Surrogate-model predictions

β-Ga2O3 in C2/m, vacancy of Ga next to interstitial O
functional: estimated hybrid DFT (HSE06)
remark: shallow levels aren't counted
E(1-/0) - E_VBM: 1.78 eV

polar orthorhombic hafnia in Pca21, Lu-Sr pair (LuHf–SrHf)
functional: ML-estimated hybrid DFT (HSE06)
association energy (Lu_Hf (q = -1) + Sr_Hf (q = 0) → (Lu_Hf-Sr_Hf) (q = -1), > 0 is attractive): 0.22 eV